Machine-learning estimates, not calculations

| Formula | System | Functional | Pair binding energy (Be_C(0) + Ga_C(0) → Be_C–Ga_C(0)) [eV] |
|---|---|---|---|
| 4H-SiC | nearest-neighbor pair of Ga replacing a C atom and a Be atom occupying a C site | ML-predicted HSE06 | 1.66 |